ML-r2SCAN+rVV10 predicts that C6H8BKN4 (space group I4/m) has an estimated least direct gap slope with log volume of 1.9 eV.

ML-r2SCAN gives orthorhombic Rb2YGeBi5S11 (space group P212121) an estimated least direct gap slope with log volume of 1.6 eV.

ML-r2SCAN+U gives triclinic CrV9Al4Ra2O33 (space group P-1) an estimated least direct gap slope with log volume of -0.4 eV.

ML-r2SCAN gives monoclinic NaScH2As2O8 (space group Cc) an estimated least direct gap slope with log volume of -2.6 eV.

ML-r2SCAN predicts that rhombohedral W2CaBaO8 (space group R-3) has an estimated least direct gap slope with log volume of 0.2 eV.

ML-r2SCAN gives NaMg(SeO3)2 (space group C2/m) an estimated least direct gap slope with log volume of 0.2 eV.

ML-r2SCAN+rVV10 predicts that triclinic CaNa4P2 (space group P-1) has an estimated least direct gap slope with log volume of -2.8 eV.

ML-r2SCAN predicts that Cs2Tl2O4 (space group P21/c) has an estimated least direct gap slope with log volume of -1.5 eV.

ML-r2SCAN+U predicts that trigonal Ni3Ca4O9 (space group P321) has an estimated least direct gap slope with log volume of 0.2 eV.

ML-r2SCAN gives rhombohedral PaScMg2O6 (space group R3) an estimated least direct gap slope with log volume of -1.9 eV.

ML-r2SCAN predicts that monoclinic KAsO4 (space group C2/c) has an estimated least direct gap slope with log volume of -0.3 eV.

ML-r2SCAN+rVV10 predicts that tetragonal Al2TeS2 (space group I41md) has an estimated least direct gap slope with log volume of 0.6 eV.

ML-r2SCAN gives monoclinic Cu3BaSbO5 (space group P2/m) an estimated least direct gap slope with log volume of -2.5 eV.

ML-r2SCAN+rVV10 predicts that monoclinic Y4N2S3 (space group C2/m) has an estimated least direct gap slope with log volume of 3.3 eV.

ML-r2SCAN+rVV10 predicts that hexagonal In2MgSr2As4 (space group P63mc) has an estimated least direct gap slope with log volume of -3.0 eV.

ML-r2SCAN gives EuMgFeH4 (space group P213) an estimated least direct gap slope with log volume of 0.2 eV.